Surrogate-model predictions

BeO, Ga_i with charge +1, wurtzite by ML-predicted HSE06 → migration barrier 0.86 eV